- Ca2MnSiGe (1 1 -1) (Cm, no. 8): ML-r2SCAN specific surface energy 0.9 J m-2
- Ag2GaBS4 (I-4), (102) surface: ML-r2SCAN specific surface energy 0.4 J m-2
- YCuTe2 (10-12) (P3m1, no. 156): ML-r2SCAN specific surface energy 0.4 J m-2
- ordered AlSe0.5S0.5 (11-20) (R3m, no. 160): ML-r²SCAN+rVV10 specific surface energy 0.9 J m-2
- ZrMnIr2 (1 0 2) (Pmmn, no. 59): ML-r2SCAN specific surface energy 2.2 J m-2
- Na5WS4N (1 0 0) (Cmc2_1, no. 36): ML-r2SCAN specific surface energy 0.3 J m-2
- CaAl2Ge2 (I4/mmm), (103) surface: ML-PBEsol specific surface energy 0.6 J m-2
- Fe6InSb (0001) (P-6m2, no. 187): ML-r2SCAN specific surface energy 1.2 J m-2